# Estimates from a network trained on simulations for possibly hypothetical materials (not first-principles results)

| Crystal | Space group | Theory | Longitudinal sound velocity [km s⁻¹] |
|---|---|---|---|
| AlSnAsO4 | P21/c, monoclinic | ML-r2SCAN+rVV10 | 4.6 |
| Zr3Nb4Zn3Ga4 | Cm, monoclinic | ML-r2SCAN | 5.7 |
| La3N2Se | C2/m, monoclinic | ML-r2SCAN | 5.0 |
| Sc10Rh3Bi3 | P-62m, hexagonal | ML-r2SCAN | 4.5 |
| Zr6OsSb2 | P-62m | ML-r2SCAN | 4.9 |
| TaPt2Ag | P42/m, tetragonal | ML-r2SCAN | 4.2 |
| LaCaMg2 | P4/mmm, tetragonal | ML-r2SCAN | 4.2 |
| Sc5InTe5 | C2/m, monoclinic | ML-r2SCAN+rVV10 | 4.2 |